# Neural-network predictions for known or invented materials

I4/mmm Pt2Si(100) on C2/c V2Se9(110) by ML-r2SCAN+rVV10 (remark: this method failed a lab check) → work per unit area to separate the interface into two free surfaces 1.16 J m-2